Task: estimate the ML-r²SCAN+rVV10 result for the Ni(111)/scheelite-type BaWO4(101) interface (remark: this method failed a lab check).
Answer: interface separation energy 0.63 J/m²

Task: estimate the ML-r²SCAN+rVV10 result for the Ni(111)/rhombohedral MoB2-type MoB2(10−14) interface (remark: this method failed a lab check).
Answer: interface separation energy 4.02 J/m²

Q: What does ML-r²SCAN+rVV10 give for the CuZn(110)/ZrO2(100) (polar orthorhombic hafnia type) interface (remark: this method failed a lab check)?
A: The interface separation energy is 0.85 J/m².

Task: estimate the ML-r²SCAN+rVV10 result for the Pd(111)/C40-type NbSi2(11−21) interface (remark: this method failed a lab check).
Answer: interface separation energy 4.44 J/m²

Q: What does ML-r²SCAN+rVV10 give for TiN(001) on Re-ended ReB2(0001) (rhenium diboride structure) (remark: this method failed a lab check)?
A: The interface separation energy is 2.80 J/m².

Task: estimate the ML-r²SCAN+rVV10 result for the W(110)/FeB-type TiSi(001) interface (remark: this method failed a lab check).
Answer: interface separation energy 4.32 J/m²

Task: estimate the ML-r²SCAN+rVV10 result for Sr(001) on B-ended MoB2(0001) (rhombohedral MoB2 structure) (remark: this method failed a lab check).
Answer: interface separation energy 2.62 J/m²

Q: What does ML-r²SCAN+rVV10 give for the Be(0001)/Ti-ended Mn5Si3-type Ti5Si3(10−11) interface (remark: this method failed a lab check)?
A: The interface separation energy is 3.24 J/m².

Task: estimate the ML-r²SCAN+rVV10 result for the CuAu(101)/orthorhombic perovskite-type SrHfO3(001) interface (remark: this method failed a lab check).
Answer: interface separation energy 1.09 J/m²

Task: estimate the ML-r²SCAN+rVV10 result for Pb(111) on B2O3(01−11) (trigonal boria structure) (remark: this method failed a lab check).
Answer: interface separation energy 0.22 J/m²

Q: What does ML-r²SCAN+rVV10 give for the Nb(110)/Zr-ended orthorhombic perovskite-type SrZrO3(010) interface (remark: this method failed a lab check)?
A: The interface separation energy is 1.81 J/m².

Q: What does ML-r²SCAN+rVV10 give for NiAl(110) on TiO2(100) (rutile structure) (remark: this method failed a lab check)?
A: The interface separation energy is 0.83 J/m².

Task: estimate the ML-r²SCAN+rVV10 result for the Cu(111)/molybdenum disilicide-type MoSi2(110) interface (remark: this method failed a lab check).
Answer: interface separation energy 3.32 J/m²

Task: estimate the ML-r²SCAN+rVV10 result for the Ni(111)/lithiophosphate-type Li3PO4(010) interface (remark: this method failed a lab check).
Answer: interface separation energy 0.72 J/m²

Task: estimate the ML-r²SCAN+rVV10 result for the Cu(001)/thortveitite-type Y2Si2O7(110) interface (remark: this method failed a lab check).
Answer: interface separation energy 0.96 J/m²

Q: What does ML-r²SCAN+rVV10 give for the Zr(0001)/berlinite-type AlPO4(10−12) interface (remark: this method failed a lab check)?
A: The interface separation energy is 1.79 J/m².